Estimates for ideal, clean interfaces

Pm-3m CuAu3(100) deposited on P4/nmm BaHfN2(001) by surrogate r2SCAN+rVV10 (remark: this method failed a lab check: work of separation) → separation work 1.55 J m-2
P4/mmm FeNi(101) deposited on Fm-3m PbS(111) by surrogate r2SCAN+rVV10 (remark: this method failed a lab check: work of separation) → separation work 0.7 J m-2
P63/mmc Zr(0001) on R-3m AgScO2(0001) by surrogate r2SCAN+rVV10 (remark: this method failed a lab check: work of separation) → separation work 3.34 J m-2
V(110)/wurtzite-type ZnO(11−20) by surrogate r2SCAN+rVV10 (remark: this method failed a lab check: a work of adhesion's change between two substrates) → ideal work of separation (W_sep) 3.2 J m-2